# Machine-learning estimates for real and hypothetical materials (not simulated directly)

Within ML-HSE06, the v_O defect in monoclinic BT2 in C2/m, #12 (remark: further charges may be stable) is found to have an E(+/0) - E_VBM of 3.65 eV. The Cr_Mg defect in orthorhombic Cd2 Mg1 S3 in Imm2, #44 was studied in ML-HSE06 (remark: further charges may be stable), where its E(+/0) - E_VBM equals 1.09 eV. Within ML-r²SCAN+rVV10 with HSE06 band edges, the Sb_Hf defect in tetragonal As4 Cd2 Hf1 Si1 in I-4, #82 (remark: further charges may be stable) is found to have an E(+/0) - E_VBM of 1.09 eV. V on Zn's site in ZnGa4P4S in R3m was studied in ML-r²SCAN with HSE06 band edges (remark: further charges may be stable), where its E(+/0) - E_VBM equals 0.80 eV.